Approximate values from a learned model for materials that may not exist (not first-principles results)

tetragonal SnO$_2$(101) covered by cubic RbI(110) by ML-r²SCAN+rVV10 with HSE06 band edges => valence band offset E$_v$(RbI) − E$_v$(SnO$_2$) 0.9 eV
monoclinic Ta$_2$O$_5$(100) covered by orthorhombic MoO$_3$(100) by ML-r²SCAN+rVV10 with HSE06 band edges => valence band offset E$_v$(MoO$_3$) − E$_v$(Ta$_2$O$_5$) -1.3 eV
tetragonal ZnSiAs$_2$(100) covered by cubic ZnS(110) by ML-r²SCAN+rVV10 with HSE06 band edges => valence band offset E$_v$(ZnS) − E$_v$(ZnSiAs$_2$) -1.3 eV
C2/c Al2Ge2O7(11-1) on F-43m BAs(100), fit 2 by ML-r²SCAN+rVV10 with HSE06 band edges => valence band offset E$_v$(Al$_2$Ge$_2$O$_7$) − E$_v$(BAs) -4.3 eV
monoclinic SrGa$_4$O$_7$(001) covered by orthorhombic V$_2$MoO$_8$(010) by ML-r²SCAN+rVV10 with HSE06 band edges => valence band offset E$_v$(V$_2$MoO$_8$) − E$_v$(SrGa$_4$O$_7$) 0.2 eV
tetragonal Ga$_2$AsP(100) [zincblende (110)] covered by rhombohedral BiI$_3$(0001), lattice match 2 by ML-r²SCAN+rVV10 with HSE06 band edges => valence band offset E$_v$(BiI$_3$) − E$_v$(Ga$_2$AsP) -1.6 eV
Fm-3m LiF(100) on I4/mmm Ca4P2O(001) by ML-r²SCAN+rVV10 with HSE06 band edges => valence band offset E$_v$(LiF) − E$_v$(Ca$_4$P$_2$O) -6.1 eV
trigonal SiO$_2$(01$\bar{1}$1) covered by X$_1$-La$_2$SiO$_5$(10$\bar{1}$) by ML-r²SCAN+rVV10 with HSE06 band edges => valence band offset E$_v$(La$_2$SiO$_5$) − E$_v$(SiO$_2$) 1.6 eV
monoclinic Y$_2$SiO$_5$(10$\bar{1}$) covered by hexagonal MoS$_2$(0001) by ML-r²SCAN+rVV10 with HSE06 band edges => valence band offset E$_v$(MoS$_2$) − E$_v$(Y$_2$SiO$_5$) 2.1 eV
rhombohedral InBO$_3$(10$\bar{1}$1) covered by orthorhombic CaSO$_4$(010) by ML-r²SCAN+rVV10 with HSE06 band edges => valence band offset E$_v$(CaSO$_4$) − E$_v$(InBO$_3$) -0.5 eV
tetragonal MgH$_2$(110) covered by cubic LiI(100) by ML-r²SCAN+rVV10 with HSE06 band edges => valence band offset E$_v$(LiI) − E$_v$(MgH$_2$) 1.0 eV
rhombohedral ZnSnF$_6$(11$\bar{2}$0) covered by cubic SrS(100) by ML-r²SCAN+rVV10 with HSE06 band edges => valence band offset E$_v$(SrS) − E$_v$(ZnSnF$_6$) 5.0 eV
I41/amd HfSiO4(110) on I41/a BaMoO4(112), fit 2 by ML-r²SCAN+rVV10 with HSE06 band edges => valence band offset E$_v$(HfSiO$_4$) − E$_v$(BaMoO$_4$) -0.1 eV
cubic Si(110) covered by tetragonal CuBSe$_2$(110), lattice match 2 by ML-r²SCAN+rVV10 with HSE06 band edges => valence band offset E$_v$(CuBSe$_2$) − E$_v$(Si) -0.2 eV
orthorhombic InS(100) covered by orthorhombic Ag$_2$BaSnS$_4$(010) by ML-r²SCAN+rVV10 with HSE06 band edges => valence band offset E$_v$(Ag$_2$BaSnS$_4$) − E$_v$(InS) 1.5 eV
Fm-3m CaF2(110) on Cmcm BaCu4S3(011) by ML-r²SCAN+rVV10 with HSE06 band edges => valence band offset E$_v$(CaF$_2$) − E$_v$(BaCu$_4$S$_3$) -5.4 eV
SnSe(100) (Pnma) covered by tetragonal Cu$_2$ZnSiTe$_4$(103) by ML-r²SCAN+rVV10 with HSE06 band edges => valence band offset E$_v$(Cu$_2$ZnSiTe$_4$) − E$_v$(SnSe) 0.2 eV
tetragonal BaS$_3$(100) covered by rhombohedral FeBO$_3$(0001), lattice match 2 by ML-r²SCAN+rVV10 with HSE06 band edges => valence band offset E$_v$(FeBO$_3$) − E$_v$(BaS$_3$) -2.2 eV
rhombohedral KErS$_2$(10$\bar{1}$4) covered by cubic NaF(100) by ML-r²SCAN+rVV10 with HSE06 band edges (remark: 4f levels left out) => valence band offset E$_v$(NaF) − E$_v$(KErS$_2$) -4.6 eV
orthorhombic RuGa$_2$(001) covered by trigonal Sm$_2$O$_2$Se(01$\bar{1}$1) by ML-r²SCAN+rVV10 with HSE06 band edges (remark: 4f levels left out) => valence band offset E$_v$(Sm$_2$O$_2$Se) − E$_v$(RuGa$_2$) -1.8 eV
rhombohedral Ba$_3$Nb$_2$O$_8$(01$\bar{1}$5) covered by cubic C(110) by ML-r²SCAN+rVV10 with HSE06 band edges => valence band offset E$_v$(C) − E$_v$(Ba$_3$Nb$_2$O$_8$) 1.7 eV
rhombohedral KPrO$_2$(0001) covered by trigonal Pr$_2$O$_2$Se(01$\bar{1}$1) by ML-r²SCAN+rVV10 with HSE06 band edges (remark: 4f levels left out) => valence band offset E$_v$(Pr$_2$O$_2$Se) − E$_v$(KPrO$_2$) -2.1 eV
orthorhombic antiperovskite Ca$_3$AsN(001) covered by trigonal La$_2$O$_3$(01$\bar{1}$1), lattice match 2 by ML-r²SCAN+rVV10 with HSE06 band edges => valence band offset E$_v$(La$_2$O$_3$) − E$_v$(Ca$_3$AsN) -3.7 eV
cubic YNiBi(110) covered by cubic KBr(100) by ML-r²SCAN+rVV10 with HSE06 band edges => valence band offset E$_v$(KBr) − E$_v$(YNiBi) -4.9 eV